Machine-learning estimates, not calculations

We ran estimated HSE06 hybrid DFT on the complex formed by a Na substitutional on Ga and an I substitutional on As in GaAs and found that its E_bind (positive if bound) for E_F at midgap is 1.63 eV.

We ran estimated HSE06 hybrid DFT on Lu on Zr's site next to Sr on Hf's site in HfZrO4 [Pc] (an ordered alloy) and found that its E_bind (positive if bound) for neutral pair from neutral constituents is 0.5 eV.

When vacancy-mediated Se diffusion on the O sublattice in tetragonal ZrO2 [P42/nmc] (neutral charge state) is calculated with ML-predicted r2SCAN meta-GGA, the migration barrier is 2.91 eV.

We ran ML-estimated HSE06 hybrid DFT on the complex formed by O in an interstitial position and Ni in an interstitial position in 4H-SiC and found that its E_bind (positive if bound) for Ni_i^{0} + O_i^{2-} -> (Ni_i–O_i)^{2-} is 0.71 eV.

When Ag on Al's site next to interstitial O in alpha-Al2O3 [R-3c] is calculated with estimated HSE06 hybrid DFT (remark: shallow levels aren't counted), the trap level E_t − E_v (+/0) is 0.9 eV.

We ran ML-HSE06 hybrid DFT on Ca on Hf's site next to Re on Hf's site in monoclinic HfO2 [P21/c] (remark: shallow levels aren't counted) and found that its trap level E_t − E_v (3+/+) is 0.5 eV.

When the complex formed by a missing Si atom and a N substitutional on O in α-quartz SiO2 [P3221] is calculated with ML-estimated HSE06 hybrid DFT, the E_bind (positive if bound) for N_O^{0} + v_Si^{0} -> (N_O–v_Si)^{0} is 3.3 eV.

When Ti on Si's site next to interstitial H in Si2N2O [Cmc21] is calculated with ML-predicted HSE06 hybrid DFT (remark: shallow levels aren't counted), the trap depth E_c − E_t (2-/3-) is 0.09 eV.

We ran ML-HSE06 hybrid DFT on the complex formed by Mn in an interstitial position and substitutional Sb in Ge and found that its E_bind (positive if bound) for Sb_Ge^{+} + Mn_i^{0} -> (Sb_Ge–Mn_i)^{+} is 0.1 eV.

When the complex formed by a W substitutional on In and a Hf substitutional on Ga in monoclinic InGaZnO4 [P2/m] (chemically ordered alloy) is calculated with surrogate HSE06 hybrid DFT, the E_bind (positive if bound) for Hf_Ga^{+} + W_In^{2+} -> (Hf_Ga–W_In)^{3+} is -0.4 eV.

We ran ML-predicted HSE06 hybrid DFT on C on O's site next to Ge on Ga's site in β-Ga2O3 [C2/m] (remark: shallow levels aren't counted) and found that its trap level E_t − E_v (0/-) is 3.26 eV.

We ran ML-r2SCAN meta-GGA on Sn migration by the interstitial mechanism in WS2 [P63/mmc] (bulk 2H, charge +1) and found that its migration barrier is 1.34 eV.

When the complex formed by a Re substitutional on Zn and an I substitutional on O in ZnO is calculated with surrogate HSE06 hybrid DFT (remark: shallow levels aren't counted), the trap level E_t − E_v (4+/3+) is 0.65 eV.

When Cd on Ca's site next to Si on Ca's site in CaF2 [Fm-3m] is calculated with surrogate HSE06 hybrid DFT (remark: shallow levels aren't counted), the trap level E_t − E_v (3-/4-) is 9.11 eV.

When interstitial Cu next to interstitial Si in diamond cubic Si [Fd-3m] is calculated with surrogate HSE06 hybrid DFT (remark: shallow levels aren't counted), the trap level E_t − E_v (0/-) is 0.95 eV.

When the complex formed by Na in an interstitial position and a Zr substitutional on Si in β-Si3N4 is calculated with estimated HSE06 hybrid DFT (remark: shallow levels aren't counted), the trap level E_t − E_v (+/0) is 3.71 eV.